{"formula": "1L-Bi2Se3 on a Cu(110) electrode", "xc": "ML-r²SCAN+rVV10", "unrelaxed work of adhesion [J m-2]": 1.6}
{"formula": "monolayer Sb2Te3 on Td-MoTe2", "xc": "ML-r²SCAN+rVV10", "unrelaxed work of adhesion [J m-2]": 0.3}
{"formula": "1L-TiS3 on a Td-WTe2 electrode", "xc": "ML-r²SCAN+rVV10", "unrelaxed work of adhesion [J m-2]": 0.3}
{"formula": "1L-SnSe2 on an In(001) electrode", "xc": "ML-r²SCAN+rVV10", "unrelaxed work of adhesion [J m-2]": 1.3}
{"formula": "1L-HfS2 on a Fe(110) electrode", "xc": "ML-r²SCAN+rVV10", "unrelaxed work of adhesion [J m-2]": 1.6}
{"formula": "1L-MoSe2 on a Mo(100) electrode", "xc": "ML-r²SCAN+rVV10", "unrelaxed work of adhesion [J m-2]": 2.0}
{"formula": "1L-PtS2 on an Al(100) electrode", "xc": "ML-r²SCAN+rVV10", "unrelaxed work of adhesion [J m-2]": 0.8}
{"formula": "monolayer MoSe2 on Ir(111)", "xc": "ML-r²SCAN+rVV10", "unrelaxed work of adhesion [J m-2]": 1.2}
{"formula": "1L-MoS2 on a NiSi2(111) electrode", "xc": "ML-r²SCAN+rVV10", "unrelaxed work of adhesion [J m-2]": 0.4}
{"formula": "1L-PbI2 on a graphite electrode", "xc": "ML-r²SCAN+rVV10", "unrelaxed work of adhesion [J m-2]": 0.2}
{"formula": "1L-WSSe (Se side down) on an In(101) electrode", "xc": "ML-r²SCAN+rVV10", "unrelaxed work of adhesion [J m-2]": 0.4}
{"formula": "1L-InSe on a Pt3Sn(111) electrode", "xc": "ML-r²SCAN+rVV10", "unrelaxed work of adhesion [J m-2]": 0.6}
{"formula": "1L-Bi2Te3 on a RuAl(110) electrode", "xc": "ML-r²SCAN+rVV10", "unrelaxed work of adhesion [J m-2]": 2.3}
{"formula": "1L-Bi2Te3 on an Ir(110) electrode", "xc": "ML-r²SCAN+rVV10", "unrelaxed work of adhesion [J m-2]": 3.1}
{"formula": "1L-PdS2 on a graphite electrode", "xc": "ML-r²SCAN+rVV10", "unrelaxed work of adhesion [J m-2]": 0.3}
{"formula": "1L-WSe2 on a V(110) electrode", "xc": "ML-r²SCAN+rVV10", "unrelaxed work of adhesion [J m-2]": 1.5}